| crystal | space group | system | theory | remark | result |
|---|---|---|---|---|---|
| Ho1 O8 Rb1 W2(001) | C2/c | from the bulk band edges | ML-hybrid DFT (HSE06) | 4f levels left out | ionization potential 8.30 eV |
| Ag3Cr on amorphous HfO2 | - | - | ML-DFT (r2SCAN) | a learned potential made the glass; this method failed a lab check | effective work function 3.97 eV |
| single-layer BiOCl on a HfTe2 electrode | - | - | ML-r²SCAN+rVV10 | - | unrelaxed work of separation 0.20 J/m² |
| RbTl2AlF6 | Fm-3m | - | ML-DFT (r2SCAN) | - | estimated band gap 5.17 eV |
| Co7 Mo2 Si3(010) | Cmcm | - | an ML model of the study of adsorption in HSE06+D4 (starting from r²SCAN's structures) | - | adsorption energy of O by HSE06+D4 -0.65 eV |
| Al4 Ga1 Ni2 | R-3m | - | ML-DFT (r2SCAN) | - | plasma frequency 6.39 eV |
| Ca1 Ga1 Hf2(110) | P4_2/n | - | ML-r²SCAN+rVV10 | - | work function 2.86 eV |
| amorphous SiO2/HfO2 with an oxide layer of 50% Ac and 50% Tc | - | - | ML-DFT (r2SCAN) | a learned potential made the glass; this method failed a lab check; the HfO2 is largely crystalline | threshold shift -0.491 V |